The numbers that follow are not calculations or measurements: all are machine-learned estimates of what the specified method would give. Some random noise has been added.

Within the ML-predicted DFT-HSE06 approximation, the interstitial trapping energy for an interstitial chromium atom attached to the dopant-decorated vacancy Si4V in diamond-cubic Ge (Fd-3m) (remark: all defects neutral) takes the value 4.0 eV.
For the aluminum interstitial trapped by a complex of one vacancy and two In on adjoining lattice sites in diamond cubic Si (Fd-3m), the ML-predicted DFT-HSE06 attachment energy (one extra neutral interstitial joining a neutral cluster, positive if bound) is 3.3 eV.
If you need the cumulative binding energy for a complex of one vacancy and one Bi and three Zn on adjoining lattice sites in Ge (remark: all defects neutral), ML-predicted DFT-HSE06 gives 5.3 eV.
Question: For the defect in elemental silicon-I made by adding interstitial niobium to a cluster of three Al substituted next to a vacancy (remark: all defects neutral), what is the binding energy of the added interstitial in ML-predicted DFT-HSE06? Answer: 2.49 eV.
